Estimates, from a fitted model

Columns: ML-estimated melting point [kelvin]; ML-estimated enthalpy of formation from the elements [eV/atom]
SrMn3F8: 1280 -3.26
CoTeWO6: 1157 -1.62
TeICl: 506 -0.31
Cu2SnGe9: 609 0.05
Cs3NdF6: 1178 -3.49
Rb8ZrPd6: 712 -0.11
Y3Se4 (I-43d, #220): 2050 -2.11
Y0.14Hf0.86O1.943: 2439 -3.84
CdCl4Ga: 568 -1.30
Rb2Ge(AsS3)2: 764 -0.69
Te4AsCu3: 832 -0.09
B5Si3: 1708 -0.11
Ca6CrSe5S4: 1399 -1.82
Pr5Tl2: 1286 -0.37
CaCd: 1104 -0.35
YbGe2: 1291 -0.61
GdY9FeIn15: 1388 -0.56
NaP4Pd6 (P-6m2, #187): 1292 -0.56
Ca2Si5Os3: 1841 -0.55
Hf2CSe2: 2011 -1.31
Nd2CCl2: 1446 -1.72
SbF5: 374 -2.26
Mo5P0.8B2.2: 2434 -0.41
CrPdGe: 1246 -0.32